These calculated values have been blurred a little, so none is exact

Compound, Case, Functional, Remark, Thermodynamic +2/0 level above the valence band [eV]
polar orthorhombic HfO2, nearest-neighbour configuration of the Ti_Hf substitutional defect and an empty Hf lattice site, approximate HSE06, Ti_Hf–v_Hf(+2) can rearrange into a lower defect; the host may rearrange around Ti_Hf–v_Hf(+2); the host may rearrange around Ti_Hf–v_Hf(0); Ti_Hf–v_Hf can rearrange into a lower defect, 0.1